ML estimates for materials that may not exist.

We ran ML-r2SCAN+rVV10 on a (110)-oriented intermetallic TaNb2W2 surface (space group I4/mmm, #139) and found that its specific surface energy is 3.09 J m⁻².
When Ba1 Ga2 Ge1 Te5 (space group I-4, #82) is calculated with ML-r2SCAN and HSE06, the ε(0) is 19.4.
We ran ML-r²SCAN on the (111) surface of Mg2NiB2 (magnesium nickel boride) (space group P4/mbm, #127) and found that its electron work function is 3.84 eV.
When the Ti-terminated Ti5Si3(10−11)–Pt(111) interface is calculated with ML-r2SCAN+rVV10 (remark: this method failed a lab check), the work of separation is 5.29 J m⁻².
When a (11-2)-oriented Li1 O3 Sb1 surface (space group C2/m, #12) (from the bulk band edges) is calculated with ML-HSE, the valence band maximum below the vacuum level is 8.80 eV.
We ran ML-HSE on a substitutional Gd impurity at the Ce site in CeHf3O8 (cerium hafnium oxide) (space group P-1, #2) (remark: further charges may be stable; 4f levels left out) and found that its trap level Et − Ev (0/-1) is 0.69 eV.
We ran ML-r2SCAN+rVV10 with HSE06 band edges on the Y2SiO5(−111)–TiAl(101) interface and found that its n-SBH is 2.18 eV.
When the (101) surface of Mg5Ni2O8 (space group Immm) is calculated with ML-r²SCAN, the specific surface energy is 1.58 J m⁻².
When melt-quenched amorphous As17Ge47Se36 is calculated with ML-r2SCAN with HSE06's shift (remark: a learned potential made the glass; this method failed a lab check), the predicted Tauc band gap is 0.69 eV.
When melt-quenched amorphous Hf0.65Sr0.27Zr0.08O1.73 is calculated with ML-r2SCAN+rVV10 (remark: a learned potential made the glass), the energy of formation from the elements is -3.65 eV per atom.
We ran ML-r²SCAN on largely disordered AgRe in contact with amorphous Al2O3, interfacial oxygen 4.5 nm⁻² (remark: a learned potential made the glass; this method failed a lab check) and found that its effective work function of the metal on the dielectric is 5.10 eV.
We ran ML-r2SCAN+rVV10 on Sb3 Se2 Te2 (space group C2/m, #12) and found that its plasma energy is 4.23 eV.
We ran ML-r2SCAN+rVV10 on the Sc2O3(110)–Zn(0001) interface (remark: this method failed a lab check) and found that its work of separation is 0.82 J m⁻².
When HoTl(111) (Pm-3m) on top of MnPd(001) (P4/mmm), coincidence cell 2 is calculated with ML-r2SCAN+rVV10 (remark: this method failed a lab check), the work of separation is 3.00 J m⁻².
When a dilute Sr dopant in Ir (space group Fm-3m, #225) is calculated with ML-r²SCAN, the solution energy relative to the elemental solute is 3.53 eV.
We ran ML-r2SCAN+rVV10 on lapieite (CuNiSbS3) and found that its r2SCAN-BTE orientationally averaged lattice thermal conductivity at 300 K in the isotopically pure limit is 3.02 W/mK.
When Ta4Mg4Si7 (tantalum magnesium silicide) (space group I4/mmm, #139) is calculated with ML-r²SCAN (remark: without LO-TO splitting), the ω_max(Γ) is 445 1/cm.
We ran ML-r2SCAN+U on LaPrF6 (lanthanum praseodymium fluoride) (space group P321, #150) and found that its electron band mass is 32 m_e.
When β-Al1.25Ga0.75O3/β-Al0.5In0.25Ga1.25O3 on β-AlIn0.5Ga0.5O3(−201) is calculated with an ML model of a dielectric-dependent hybrid + spin-orbit coupling (remark: this method failed a lab check), the ΔEc (β-Al0.5In0.25Ga1.25O3 relative to β-Al1.25Ga0.75O3) is -0.69 eV.
When a (100)-oriented intermetallic AgPt3 surface (space group Pm-3m, #221) is calculated with ML-GGA-PBEsol, the electron work function is 5.24 eV.
We ran ML-r²SCAN on FeSn on 3C-SiC(110) and found that its interfacial energy is 2.58 J m⁻².
We ran ML-HSE06 + spin-orbit coupling on InAsP (81.25% P)/Al0.0625Ga0.9375As0.5625Sb0.4375 grown on GaAs(110) (remark: this method failed a lab check) and found that its ΔEv (InAs0.1875P0.8125 relative to Al0.0625Ga0.9375As0.5625Sb0.4375) is -0.65 eV.
When intermetallic YMg (space group Pm-3m, #221) is calculated with ML-r²SCAN, the electron-phonon resistivity at 300 K is 32.7 μΩ cm.
When InYSe3 (space group P1) is calculated with ML-r2SCAN+rVV10, the effective hole mass is 1.00 m_e.
We ran ML-r²SCAN on the (011) surface of SrCoNi (space group Imma) and found that its Ead of H using r²SCAN is -0.86 eV.
We ran ML-r2SCAN+rVV10 on B2 Ge1 Nd2 O8 (space group P2/m, #10) (remark: 4f levels left out) and found that its predicted band gap is 5.25 eV.
We ran ML-r²SCAN on the (0001) surface of TiRh3Al2 (space group P-3m1) and found that its specific surface energy is 1.91 J m⁻².
When ZrO2(210) (Pca21)/AgAlO2(11-20) (P63/mmc) is calculated with ML-r2SCAN+rVV10 with HSE06 band edges, the ΔEv (ZrO2 relative to AgAlO2) is -1.20 eV.
We ran ML-r²SCAN on Ba3ScInN4 (barium scandium indium nitride) (space group Cmmm, #65) and found that its bulk modulus B is 69 GPa.
When F2 Ge1 O4 Sc2 (space group Pnma, #62) (300 K) is calculated with ML-r²SCAN, the κ_lat without phonon-isotope scattering is 8.6 W/mK.
We ran ML-r2SCAN+U on Mg8V5O16 (magnesium vanadium oxide) (space group Cm, #8) (300 K) and found that its κ_lat without phonon-isotope scattering is 13.4 W/mK.
When interstitial H in LaCuO2 (lanthanum copper oxide) (space group R-3m, #166) is calculated with ML-r2SCAN with HSE06 band edges (remark: further charges may be stable), the trap level Et − Ev (0/-1) is 2.36 eV.